Estimates for ideal, clean interfaces

With ML-predicted r2SCAN+rVV10, we obtain for a B2 SmRh(110)/hexagonal Co(0001) stack a separation work of 3.2 J/m^2.